Estimates for ideal, clean interfaces

compound & method & remark & result \\
\hline
tetragonal GeO$_{2}$(101) with a RuP$_{2}$(010) overlayer & surrogate r²SCAN+rVV10 & - & work of separation (WoS) 1.98 J/m2 \\
ZrB$_{12}$(100) with a MnAs(10-10) overlayer & surrogate r²SCAN+rVV10 & - & work of separation (WoS) 2 J/m2 \\
P63/mmc Mg(0001) on P-3m1 TiSe2(0001) & surrogate r²SCAN+rVV10 & - & work of separation (WoS) 0.96 J/m2 \\
Rb$_{2}$TeCl$_{6}$(110) with a BaZnF$_{4}$(010) overlayer & surrogate r²SCAN+rVV10 & - & work of separation (WoS) 0.18 J/m2 \\
BaMoO$_{3}$(100) with a Ti$_{3}$AlC(100) overlayer & surrogate r²SCAN+rVV10 & - & work of separation (WoS) 4.77 J/m2 \\
Im-3m Ta(100) on I41/a CaMoO4(101) & surrogate r²SCAN+rVV10 & this method failed a lab check: work of separation & work of separation (WoS) 2.25 J/m2 \\
Cu$_{2}$O(110) with a Ca$_{2}$PI(10-14) overlayer & surrogate r²SCAN+rVV10 & - & work of separation (WoS) 1.62 J/m2 \\
Fm-3m Rh(100) on I4/mcm TiSb2(101) & surrogate r²SCAN+rVV10 & - & work of separation (WoS) 4.07 J/m2 \\
Pnma Fe3C(010) on Pna21 BeSiN2(010) & surrogate r²SCAN+rVV10 & this method failed a lab check: work of separation & work of separation (WoS) 3.53 J/m2 \\
Ir(111)/ScPO$_{4}$(100) & surrogate r²SCAN+rVV10 & this method failed a lab check: a work of adhesion's change between two substrates & interfacial cleavage energy 0.66 J/m2 \\
CaSnF$_{6}$(01-12) with an InS(101) overlayer & surrogate r²SCAN+rVV10 & - & work of separation (WoS) 0.4 J/m2 \\
SrTiN$_{2}$(001) with a RuS$_{2}$(100) overlayer & surrogate r²SCAN+rVV10 & - & work of separation (WoS) 0.92 J/m2 \\
Pb(001)/LiAlO$_{2}$(100) & surrogate r²SCAN+rVV10 & this method failed a lab check: a work of adhesion's change between two substrates & interfacial cleavage energy 0.32 J/m2 \\
AgIn$_{5}$Se$_{8}$(001) with a ZnIn$_{2}$Se$_{4}$(100) overlayer & surrogate r²SCAN+rVV10 & - & work of separation (WoS) 0.34 J/m2 \\
TiSb$_{2}$(110) with a Cu(110) overlayer & surrogate r²SCAN+rVV10 & - & work of separation (WoS) 2.34 J/m2 \\
KF(100) with a BaAg$_{5}$(11-21) overlayer & surrogate r²SCAN+rVV10 & this method failed a lab check: work of separation & work of separation (WoS) 0.42 J/m2 \\